Estimated by a model fitted to DFT

estimated r2SCAN+rVV10 gives Pm-3n V3Sn(100) on Fd-3m MgAl2O4(100) (remark: this method failed a lab check: work of separation) an ideal work of separation (W_sep) of 2.19 J/m2.
estimated r2SCAN+rVV10 predicts that a BaHCl(001) (P4/nmm)/NbRuSb(100) (F-43m) junction has an ideal work of separation (W_sep) of 0.84 J/m2.
estimated r2SCAN+rVV10 predicts that a V2AlC(10-10) (P6_3/mmc)/BaS(100) (Fm-3m) junction (remark: this method failed a lab check: work of separation) has an ideal work of separation (W_sep) of 0.76 J/m2.
estimated r2SCAN+rVV10 gives Pm-3m SmRh(111) on Pm-3m RuAl(100) an ideal work of separation (W_sep) of 4.52 J/m2.
estimated r2SCAN+rVV10 predicts that a Si(110) (Fd-3m)/SiS2(010) (Ibam) junction has an ideal work of separation (W_sep) of 0.2 J/m2.
estimated r2SCAN+rVV10 gives RuAl(110)/FeB-type ZrSi(111) (remark: this method has passed no lab check, and failed one on pairs that react) a separation work of 3.59 J/m2.
estimated r2SCAN+rVV10 gives Fm-3m YB12(111) on R-3m Ba3Nb2O8(0001) (remark: this method failed a lab check: work of separation) an ideal work of separation (W_sep) of 0.42 J/m2.
estimated r2SCAN+rVV10 gives a TiIr3(110) (Pm-3m)/CoSn2(100) (I4/mcm) junction an ideal work of separation (W_sep) of 3.34 J/m2.
estimated r2SCAN+rVV10 gives Pm-3m SrTl(110) on Pm-3m FeRh(100) an ideal work of separation (W_sep) of 2.53 J/m2.
estimated r2SCAN+rVV10 predicts that P4/mmm NbIr(110) on Pm-3m ScF3(100) (remark: this method failed a lab check: work of separation) has an ideal work of separation (W_sep) of 0.89 J/m2.
estimated r2SCAN+rVV10 gives P4/mmm MnPd(101) on P4/nmm NdOCl(001) (remark: this method failed a lab check: work of separation) an ideal work of separation (W_sep) of 0.6 J/m2.
estimated r2SCAN+rVV10 predicts that In(101)/rhenium trioxide-type ReO3(110) (remark: this method has passed no lab check, and failed one on pairs that react) has a separation work of 0.83 J/m2.